| Compound | Space group | Method | Result |
|---|---|---|---|
| Cu3Pt4Mg | I4/mmm, no. 139 | ML-r²SCAN | Poisson ratio 0.347 |
| Sn15Sc4La | P4/mmm, no. 123 | ML-r²SCAN | reflectance (450 nm) 68.4 % |
| Hf2ScNaS6 | Cmce, no. 64 | ML-r²SCAN+rVV10 | distance to the next valence band 0.017 eV |
| Pb2O3 | R3c, no. 161 | ML-r²SCAN+rVV10 | transverse sound speed 1.85 km/s |